BeH3Na (P21/c) by ML-r²SCAN → m_h* 2.14 m_0
Pb2ZnTeO6 (C2/c) by ML-r²SCAN → m_h* 2.30 m_0
BrI2Rh (C2/m) by ML-r²SCAN+rVV10 → m_h* 1.65 m_0
Br6Cl2Fe2Hg (P-3) by ML-r²SCAN+U+rVV10 → m_h* 3.8 m_0
F6MnRbTc (P1) by ML-r²SCAN+U+rVV10 → m_h* 21.5 m_0
ordered Cd0.5Zn0.5Se (Cm) by ML-r²SCAN+rVV10 → m_h* 0.64 m_0
O7P2Ti (P21/c) by ML-r²SCAN+rVV10, averaged at 300 K → direction-averaged hole mass 7.1 m_0
C3F2K2S9Sr3 (P21/c) by ML-r²SCAN+rVV10 → m_h* 2.75 m_0
AgO3Ta (Cmcm) by ML-r²SCAN → m_h* 2.24 m_0
Al4Cs2Ga3Mn3Se12 (C2) by ML-r²SCAN → m_h* 3.7 m_0
As3InNa5Rb2 (P3) by ML-r²SCAN+rVV10 → m_h* 2.97 m_0
Na2S3 (Pnma) by ML-r²SCAN, averaged at 300 K, over all directions → direction-averaged hole mass 2.03 m_0
H6NO6PTi6 (P21) by ML-r²SCAN+rVV10 → m_h* 2.80 m_0
ordered ZnSb0.5As0.5 (P212121) by ML-r²SCAN+rVV10 → m_h* 0.32 m_0
Al2CrF12Rh (C2/m) by ML-r²SCAN+U → m_h* 14.0 m_0
IrKO6Sm2 (P-6) by ML-r²SCAN → m_h* 8.6 m_0
BaLi4P2 (R-3m) by ML-r²SCAN → m_h* 0.68 m_0
ZrH9C16BrO5 (P-1) by ML-r²SCAN+rVV10 → m_h* 5.3 m_0
Cs2O8P2Zr (P-3) by ML-r²SCAN → m_h* 16.0 m_0
Br5KLaLi (C2/c) by ML-r²SCAN+rVV10 → m_h* 5.4 m_0
AlLa3S7Zn (P63) by ML-r²SCAN+rVV10 → m_h* 1.29 m_0
AgBr6Cs2Fe (Fm-3m) by ML-r²SCAN+U+rVV10 → m_h* 0.55 m_0
Cr8F48Hf7Sn (I4/mmm) by ML-r²SCAN+U → m_h* 17.2 m_0
AgVP2O7 (P21/c) by ML-r²SCAN+U → m_h* 11.8 m_0